Estimates, from a fitted model

For each compound: ML-estimated heat of formation [eV/atom]; ML-estimated average volume per atom [Å³]; ML-estimated bulk modulus B [GPa]
S4SiW: -0.73, 20, 38
Cr3N4: -0.52, 8.8, 260
osmium(V) chloride (OsCl5): -0.60, 26, 11
La5Zn8: -0.34, 24, 49
calcium disulphide (CaS2): -1.64, 22, 62
ordered FK0.5Rb0.5: -2.91, 21, 30
CsIBr2: -1.17, 39, 9
LaO5Rb4: -1.87, 21, 39
Co0.11Mg0.89O: -2.87, 9.5, 160
Sc2Yb: -0.06, 30, 37
O6SeSrTi: -2.31, 13.1, 100
Cs2Ag2C2O5: -1.34, 18.7, 25
K2NiO4: -1.13, 16.1, 39
KSNO6: -1.08, 13.9, 20
Br6K2Pd (No. 225): -1.12, 30, 16
AgCl6NdRb2: -2.12, 30, 24
Cd6O25Si2V6: -2.22, 12.9, 100
RbTl: -0.22, 40, 13
iron triiodide (FeI3): -0.30, 36, 13
Na3MoN3: -0.47, 15.2, 50
AlLaO4Zn: -3.13, 12.1, 140
Ge2Pd5: -0.51, 14.7, 170
Br6Cd2Mg: -1.31, 28, 22
barium chlorobromide (BaBrCl): -2.83, 31, 32
LaNi: -0.27, 23, 53
ZrF2: -3.28, 13.1, 80
LiLaO2: -3.13, 13.4, 100
Si0.1Sn0.93Te: -0.29, 31, 36
Br18CoEu3I2Na12: -1.84, 30, 20
Fe3As: -0.13, 12.5, 120
CaGe2MgO6: -2.60, 11.7, 110
Mn2S7: -0.53, 20, 46